Output of a DFT surrogate (not first-principles results):

When amorphous Te59Ta41 oxynitride with 56% N is calculated with ML-r2SCAN meta-GGA (remark: a learned potential made the glass), the ε(0) is 24.7.

When an In$_3$Pt/amorphous SiO$_2$ stack is calculated with ML-r2SCAN meta-GGA (remark: a learned potential made the glass), the unrelaxed W$_{sep}$ is 0.07 J/m².